Formula, Symmetry, Case, Method, Result
Mg₂HgSeS₂, Cmc2₁, -, ML-r²SCAN, mean lattice thermal conductivity with one isotope of each element at 300 K by the Boltzmann equation in r2SCAN 1.87 W/(m K)
C18H42N4O4, P-1, -, ML-r²SCAN, mean lattice thermal conductivity with one isotope of each element at 300 K by the Boltzmann equation in r2SCAN 1.78 W/(m K)
YBe2GaCu2Se6, C2, at 300 K, ML-r²SCAN, isotopically pure lattice thermal conductivity 2.15 W/(m K)
Np₂Cd₃Te₇H₂S, P-3m1, at 300 K, ML-r²SCAN, isotopically pure lattice thermal conductivity 1.19 W/(m K)